Compound & Symmetry & Case & Theory & Remark & Result \\
\hline
amorphous Y51S30Sc13Al6 oxide & - & - & an ML model of a learned potential & - & density 4.27 g/cm³ \\
BiSb3O9 & P21/m & substitutional vanadium on the Bi site & ML-HSE & further charges may be stable & transition level above valence band (0/-1) 2.89 eV \\
W & Im-3m & dilute Rh solute & ML-r²SCAN & - & heat of solution from its element 0.97 eV \\
BaPa2Sb2As2 & P-42m & - & ML-r²SCAN & - & hole mass 0.88 m_e \\
CaAl2ZrN4 & R-3m & (01-15) surface plane & ML-r²SCAN & - & ionization potential 3.83 eV \\
CaAgP (10-10)/SnS2 (0001) interface & - & - & ML-r²SCAN+rVV10 with HSE06 band edges & - & valence offset (film less substrate) 2.20 eV \\
Ag (001) deposited on NbO (110) & - & - & ML-r²SCAN+rVV10 & this method failed a lab check & work of separation 2.07 J/m² \\
monolayer α-In2Se3 (octahedral In down) on WSi2(110) & - & - & ML-r²SCAN+rVV10 with HSE06 band edges & this method failed a lab check & electron barrier -0.48 eV \\